Machine-learning estimates, not calculations

According to surrogate r2SCAN meta-GGA, migration of the silver interstitial in tetragonal zirconia (q=0) has a migration barrier of 1.34 eV.
At the surrogate HSE06 hybrid DFT level, diffusion of the Mg_C-V_C complex in 3C-silicon carbide (q=+2) shows a migration barrier of 5.59 eV.